Neural-network predictions for materials that may not exist:

## GaTl3Sb4 (space group P-43m, no. 215)
ML-r2SCAN, quasi-harmonic to first order results
mean linear thermal expansion coefficient at 300 K from r2SCAN: 7.6 ppm/°C

## RuRh2Ga4 (space group I4/mmm)
ML-r2SCAN, quasi-harmonic to first order results
mean linear thermal expansion coefficient at 300 K from r2SCAN: 10.4 ppm/°C